Estimated by a model fitted to DFT

{"formula": "P-62m TaN(11-20) on P-3m1 Ag2F(10-10)", "xc": "estimated r²SCAN+rVV10", "work per unit area to separate the interface into two free surfaces [J m-2]": 1.23}
{"formula": "Ta2GaC(0001) (P6_3/mmc) on top of Li2Se(111) (Fm-3m)", "xc": "estimated r²SCAN+rVV10", "remark": "this method failed a lab check: work of separation", "work per unit area to separate the interface into two free surfaces [J m-2]": 1}
{"formula": "Ni3N(0001) (P6_322) on top of SrSn(111) (Cmcm)", "xc": "estimated r²SCAN+rVV10", "work per unit area to separate the interface into two free surfaces [J m-2]": 2.34}
{"formula": "Fm-3m NbN(100) on I4/m Ta4N5(100)", "xc": "estimated r²SCAN+rVV10", "work per unit area to separate the interface into two free surfaces [J m-2]": 2.33}
{"formula": "film of Sc(0001) on TiO2-terminated SrTiO3(001)", "xc": "estimated r²SCAN+rVV10", "remark": "this method failed a lab check: a work of adhesion's change between two substrates", "reversible work per unit area to separate the interface into two free surfaces [J m-2]": 2.87}
{"formula": "Pt(111) (Fm-3m) on top of Sr2TiO4(110) (I4/mmm)", "xc": "estimated r²SCAN+rVV10", "remark": "this method failed a lab check: work of separation", "work per unit area to separate the interface into two free surfaces [J m-2]": 1.3}
{"formula": "Fm-3m Al(111) on I-42m Ag2ZnSnS4(103)", "xc": "estimated r²SCAN+rVV10", "remark": "this method failed a lab check: work of separation", "work per unit area to separate the interface into two free surfaces [J m-2]": 1.29}
{"formula": "La10Si8O3(10-10) (P6/mmm) on top of Na3Sb(10-10) (P6_3/mmc)", "xc": "estimated r²SCAN+rVV10", "remark": "this method failed a lab check: work of separation", "work per unit area to separate the interface into two free surfaces [J m-2]": 0.88}
{"formula": "Pm-3n Nb3Pt(100) on P21/c La2SiO5(100)", "xc": "estimated r²SCAN+rVV10", "remark": "this method failed a lab check: work of separation", "work per unit area to separate the interface into two free surfaces [J m-2]": 2.02}
{"formula": "Ti(10-10) (P6_3/mmc) on top of TbMg(100) (Pm-3m)", "xc": "estimated r²SCAN+rVV10", "work per unit area to separate the interface into two free surfaces [J m-2]": 2.77}
{"formula": "Mg(10-10) (P6_3/mmc) on top of Ru(10-10) (P6_3/mmc)", "xc": "estimated r²SCAN+rVV10", "work per unit area to separate the interface into two free surfaces [J m-2]": 3.33}
{"formula": "Pnma TiB(101) on Pnma BaCl2(001)", "xc": "estimated r²SCAN+rVV10", "remark": "this method failed a lab check: work of separation", "work per unit area to separate the interface into two free surfaces [J m-2]": 1.19}
{"formula": "Ca2ZnN2(110) (I4/mmm) on top of Te3SeO8(001) (P-1)", "xc": "estimated r²SCAN+rVV10", "work per unit area to separate the interface into two free surfaces [J m-2]": 0.83}
{"formula": "MgPd(111) (Pm-3m) on top of Hf5Te4(110) (I4/m)", "xc": "estimated r²SCAN+rVV10", "work per unit area to separate the interface into two free surfaces [J m-2]": 1.74}
{"formula": "FePt(101) (P4/mmm) on top of Y2C(0001) (R-3m)", "xc": "estimated r²SCAN+rVV10", "work per unit area to separate the interface into two free surfaces [J m-2]": 3.47}
{"formula": "Pm-3n Mo3Si(100) on P63/m Nb3S4(10-10)", "xc": "estimated r²SCAN+rVV10", "work per unit area to separate the interface into two free surfaces [J m-2]": 2.43}
{"formula": "LaSb(100) (Fm-3m) on top of ThRh3(100) (Pm-3m)", "xc": "estimated r²SCAN+rVV10", "work per unit area to separate the interface into two free surfaces [J m-2]": 3.04}
{"formula": "I4/m Nb5Te4(110) on R-3m Sb(0001)", "xc": "estimated r²SCAN+rVV10", "work per unit area to separate the interface into two free surfaces [J m-2]": 0.33}
{"formula": "Mo2C(101) (Pbcn) on top of TaTe4(110) (P4/mcc)", "xc": "estimated r²SCAN+rVV10", "work per unit area to separate the interface into two free surfaces [J m-2]": 2.1}
{"formula": "film of Ti(0001) on corundum-structured Al2O3(0001)", "xc": "estimated r²SCAN+rVV10", "remark": "this method failed a lab check: a work of adhesion's change between two substrates", "reversible work per unit area to separate the interface into two free surfaces [J m-2]": 2.1}
{"formula": "R-3m Sr2NI(11-20) on R-3m CuGaO2(01-12)", "xc": "estimated r²SCAN+rVV10", "work per unit area to separate the interface into two free surfaces [J m-2]": 1.2}
{"formula": "Ni2Si(001) (Pnma) on top of Pd2Si(11-21) (P-62m)", "xc": "estimated r²SCAN+rVV10", "work per unit area to separate the interface into two free surfaces [J m-2]": 3.13}
{"formula": "P42/mnm CoGa3(001) on Fm-3m ThSe(100)", "xc": "estimated r²SCAN+rVV10", "work per unit area to separate the interface into two free surfaces [J m-2]": 2.23}
{"formula": "CdS(110) (F-43m) on top of ZnAl2Te4(100) (I-4)", "xc": "estimated r²SCAN+rVV10", "work per unit area to separate the interface into two free surfaces [J m-2]": 0.21}
{"formula": "Pm-3m ThRh3(111) on P63mc GaN(11-20)", "xc": "estimated r²SCAN+rVV10", "remark": "this method failed a lab check: work of separation", "work per unit area to separate the interface into two free surfaces [J m-2]": 2.53}
{"formula": "Sc(0001) on Ti-ended Ti2AlC(0001) (211 MAX structure)", "xc": "estimated r²SCAN+rVV10", "remark": "this method has passed no lab check, and failed one on pairs that react", "reversible work per unit area to separate the interface into two free surfaces [J m-2]": 3.27}
{"formula": "SrPd5(0001) (P6/mmm) on top of ScSe(100) (Fm-3m)", "xc": "estimated r²SCAN+rVV10", "work per unit area to separate the interface into two free surfaces [J m-2]": 2.67}
{"formula": "Ir3Si(110) (I4/mcm) on top of LaCrO3(100) (Pnma)", "xc": "estimated r²SCAN+rVV10", "remark": "this method failed a lab check: work of separation", "work per unit area to separate the interface into two free surfaces [J m-2]": 2.07}
{"formula": "F-43m AlAs(110) on P4/nmm LaCuOS(102)", "xc": "estimated r²SCAN+rVV10", "work per unit area to separate the interface into two free surfaces [J m-2]": 1.07}
{"formula": "LiF(100) (Fm-3m) on top of SiSe2(110) (Ibam)", "xc": "estimated r²SCAN+rVV10", "work per unit area to separate the interface into two free surfaces [J m-2]": 0.17}
{"formula": "Cu(100) (Fm-3m) on top of PbTe(111) (Fm-3m)", "xc": "estimated r²SCAN+rVV10", "remark": "this method failed a lab check: work of separation", "work per unit area to separate the interface into two free surfaces [J m-2]": 1.29}
{"formula": "ZnO(0001)A (P6_3mc) on top of V2O5(001) (P2_1/m)", "xc": "estimated r²SCAN+rVV10", "work per unit area to separate the interface into two free surfaces [J m-2]": 0.55}